Estimated by a model fitted to DFT

4H-SiC, P replacing C complexed with Cl replacing Si; ML-HSE06; pair binding energy for neutral defects (energy cost of separating the pair) 2.22 eV
C [Fd-3m], S migration by the interstitial mechanism, diamond-cubic, charge +2; ML-estimated r2SCAN; migration barrier 2.49 eV
monoclinic ZrO2 [P21/c], F on O's site next to S on O's site; ML-HSE06 (remark: shallow levels aren't counted); (+5/+3) level relative to the valence band maximum 1.25 eV
monoclinic HfO2 [P21/c], In on Hf's site next to Nb on Hf's site; ML-HSE06; pair binding energy for neutral defects (energy cost of separating the pair) 3.52 eV
w-AlN, O replacing N complexed with O replacing N; ML-predicted HSE06; pair binding energy for Fermi energy at mid-gap (energy cost of separating the pair) -0.59 eV
alpha-quartz SiO2 [No. 154], Cu interstitial complexed with B replacing Si; surrogate HSE06 (remark: shallow levels aren't counted); (0/-2) level relative to the valence band maximum 6.86 eV